Surrogate-model predictions

tetragonal Ta₂B(001) on top of pyrite-type RuSe₂(100) by estimated r²SCAN+rVV10 (remark: this method failed a lab check: work of separation) → separation work 3.55 J m⁻²
cubic C(100) on top of orthorhombic K₂Se₃(010) by estimated r²SCAN+rVV10 → separation work 2.6 J m⁻²